{"compound": "Na2BeF4 (sodium fluoroberyllate)", "space_group": "Pnma", "method": "ML-r2SCAN", "zero-point energy [meV/atom]": 62.1}
{"compound": "HfFeIrAl", "space_group": "F-43m", "method": "ML-r2SCAN", "zero-point energy [meV/atom]": 38.7}